Approximate values from a learned model.

[ML-r2SCAN, quasi-harmonic to first order] Mg2SO4 in C2/m: mean linear thermal expansion at 300 K by r2SCAN = 12 10⁻⁶/K
[ML-DFT-r2SCAN] GaMo in I41/amd: mean linear thermal expansion at 300 K = 9 ppm/K